## YIn₂Bi (space group P4/mmm)
ML-r2SCAN+rVV10 results
DOS at the Fermi level (SOC included): 0.444 per eV per atom

## La2Pt7 (space group R-3m)
ML-DFT (r2SCAN) results
DOS at the Fermi level (SOC included): 0.68 per eV per atom